These calculated values have been blurred a little, so none is exact

crystal, space group, case, functional, remark, result
4H-SiC, -, S_C, approximate hybrid DFT (HSE06), -, trap level Et − Ev (2+/+) 2.2 eV
HfO2, Pca21, Sr on Hf's site next to Zr on Hf's site, approximate hybrid DFT (HSE06), the host may rearrange around Sr_Hf–Zr_Hf(+1), trap level Et − Ev (+/0) 0.51 eV